Properties predicted by machine learning for possibly hypothetical materials:

According to ML-r2SCAN meta-GGA, the Fe_Ni + Ni_Fe antisite pair in FeNi₃Si₈ (Pm-3m) (charge: 0) has an energy to exchange two nearby atoms of 0.07 eV.